Machine-learning estimates, not calculations

c-silicon, complex formed by an In substitutional and a vanadium interstitial / ML-estimated hybrid DFT (HSE06) / pairing energy (> 0 is attractive) for In_Si′ + vanadium_i^{•} -> (In_Si-vanadium_i)^{×}: 0.7 eV
ZnS (space group F-43m), Br migration by the vacancy mechanism, zinc-blende, on S's site, paired with a vacancy of S, charge +3 / ML-estimated HSE06 / energy barrier for diffusion (excluding formation): 1.61 eV
beta-Si3N4 (space group P63/m), Cd on Si's site next to Si on N's site / ML-HSE06 / binding energy (positive if they attract) (Cd_Si(+1) + Si_N(+2) → Cd_Si–Si_N(+3)): 6.91 eV
beta-Ga2O3 (space group C2/m), B_Ga-H_i complex / ML-HSE06 / pair binding energy (B_Ga(0) + H_i(+1) → B_Ga–H_i(+1)): 0.57 eV
ZrO2 (space group P21/c), migration of interstitial Cr, monoclinic, charge +1 / estimated HSE06 / migration barrier: 2.69 eV
o-HfO2 (space group Pca21), In at a site normally held by Hf and a single F atom replacing O on neighbouring sites / estimated HSE06 / binding energy for F_O(+1) + In_Hf(0) → F_O–In_Hf(+1): 0.25 eV
germanium, single Cl atom replacing Ge in the first coordination shell of an interstitial O atom / estimated HSE06 (remark: shallow levels aren't counted) / thermodynamic charge transition level (+1/0) from the valence band: 0.59 eV
MgO, diffusing Sn interstitials, q = 0, rock-salt / ML-predicted HSE06 / energy barrier for diffusion (excluding formation): 0.61 eV
4H-SiC, 1NN complex of a single Zn atom replacing C with one B atom in place of a host Si atom / ML-HSE06 (remark: shallow levels aren't counted) / ε(+1/0) − E_V: 0.8 eV
C (space group Fd-3m), Al on C's site next to interstitial vanadium (V, which isn't a vacancy) / surrogate DFT-HSE06 / association energy (neutral pair from neutral constituents, positive means attraction): 4.9 eV
alpha-Al2O3, Be interstitial directly beside the V_O defect / estimated HSE06 / binding energy with the Fermi level at the valence band's top: -1.11 eV
Y3Al5O12 (space group Ia-3d), migration of interstitial Hf, garnet, charge +4 / surrogate r2SCAN / migration barrier: 1.61 eV
zinc-blende GaAs (space group F-43m), 1NN complex of the Cu-on-Ga substitution with F substituting for As / ML-estimated HSE06 (remark: shallow levels aren't counted) / location of ε(0/-2) above the valence band edge: 1.32 eV
h-BN, complex of calcium at a boron site and a nitrogen vacancy / estimated HSE06 (remark: shallow levels aren't counted) / +1/0 charge-state transition energy above the VBM: 1.28 eV
zinc-blende ZnSe, Ga_Zn substitutional defect next to La on the Zn sublattice / estimated HSE06 / binding energy (positive if they attract) (Ga_Zn(-1) + La_Zn(+1) → Ga_Zn–La_Zn(0)): 0.52 eV
HfZrO4 (space group Pc), Ti at a site normally held by Zr in the first coordination shell of a single Se atom replacing O, an ordered alloy / ML-HSE06 / charge-conserving binding energy for Se_O(+4) + Ti_Zr(0) → Se_O–Ti_Zr(+4): 1.3 eV
cubic Sc2O3 (space group Ia-3), Se on the O site next to a Ta atom occupying a Sc site / ML-HSE06 / binding energy of the pair in charge state +1: 0.53 eV
anatase TiO2 (space group I41/amd), interstitial Co as a nearest neighbour of the F-on-O substitution / ML-predicted HSE06 / binding energy (Fermi level at the conduction band's bottom): -0.14 eV
zinc-blende InP, Zr interstitial in charge state +2 / ML-predicted HSE06 / activation energy for migration: 1.56 eV